| formula | symmetry | theory | mean linear thermal expansion at 300 K by r2SCAN [10⁻⁶/K] |
|---|---|---|---|
| C7Fe2Ti4Tm2 | #38 | ML-r2SCAN, quasi-harmonic to first order | 6.7 |
| O15S2Sn2Ti3W3 | #12 | ML-r2SCAN, quasi-harmonic to first order | 7.0 |